Within ML-r2SCAN, Co2CuGe2 (space group No. 62) is found to have a formation energy from the elements of 0.0 eV per atom.
Within ML-r2SCAN, Co5RhSi2 (120) (space group No. 55) is found to have a work function Φ of 4.7 eV.
Within ML-r2SCAN, Sr4Hf3O10 (space group No. 139) is found to have a mean κ_lat at 300 K with no phonon–isotope scattering (r2SCAN phonon BTE) of 2.4 W m-1 K-1.
Na2NiSe2 (space group No. 36) was studied in ML-r2SCAN (remark: without LO-TO splitting), where its top zone-centre optical mode equals 270 cm⁻¹.
a-Bi–Ge–Se (21 at.% Bi, 39 at.% Ge and 40 at.% Se) was studied in ML-r²SCAN+rVV10 (remark: a learned potential made the glass), where its gravimetric density equals 5.6 g/cm3.
Within an ML model of a learned potential, a-Ge–Sb–Se (36 at.% Ge, 21 at.% Sb and 43 at.% Se) is found to have a specific mass of 5.0 g/cm3.
SbZr on amorphous SiO2 was studied in ML-r2SCAN (remark: a learned potential made the glass; this method failed a lab check), where its effective workfunction Φ_eff equals 4.2 eV.
FeIrSe4 in bilayer form was studied in ML-r²SCAN+rVV10 (remark: this method failed a lab check), where its energy per unit area required to separate the layers equals 0.52 J/m^2.